Rough figures, taken from calculations and perturbed at random

cubic CaF2, yttrium at a calcium site next to a F_i interstitial; approximate HSE06; binding energy in the neutral charge state: 7.45 eV
MgO [Fm-3m], Ga_Mg substitution paired with a vacant O site; approximate HSE06; fixed-charge binding energy for Ga_Mg(0) + v_O(0) → Ga_Mg–v_O(0): 1.32 eV
Si2N2O [Cmc21], F in place of one O atom paired with a F atom occupying an O site; approximate HSE06; energy gain upon F_O(-1) + F_O(+1) → F_O–F_O(0): 0.55 eV
bixbyite Sc2O3, single Mg atom replacing Sc with H at an interstitial site as its nearest neighbour; approximate HSE06; binding energy (positive if they attract) (between neutral defects): 5.48 eV